Learned estimates of DFT results for known or invented materials (not simulated directly).

We ran ML-r²SCAN with HSE06's shift on Mg14Si26Te51S9 glass (remark: a learned potential made the glass; this method failed a lab check) and found that its predicted optical gap E_opt from Tauc extrapolation is 1.56 eV.
When a Sr2NI(10-14)/BaSe(100) junction, coincidence cell 2 is calculated with ML-r²SCAN+rVV10 with HSE06 band edges, the VBM of Sr2NI relative to BaSe is 0.70 eV.